These calculated values have been blurred a little, so none is exact

According to approximate HSE06, an oxygen divacancy in monoclinic hafnia has an Eb ((V_{O}–V_{O})^2+ formed from V_{O}^1+ + V_{O}^1+, energy cost of separating the pair) of -0.09 eV.